{"compound": "Br2 F1 N3 Sr6", "space_group": "P-3m1", "method": "ML-r2SCAN meta-GGA", "m_h [mₑ]": 14.6}
{"compound": "La2MgCrO6", "space_group": "C2/m", "method": "ML-r2SCAN+U", "m_h [mₑ]": 5.7}